Estimated by a model fitted to DFT

[ML-r²SCAN+rVV10] P63/mmc Zr(10-10) on P63/m Nb3Se4(10-10): work of interfacial separation = 2.17 J/m²
[ML-r²SCAN+rVV10] P6/mmm YSi2(10-10) on Pbam Ru5Si3(010): work of interfacial separation = 3.99 J/m²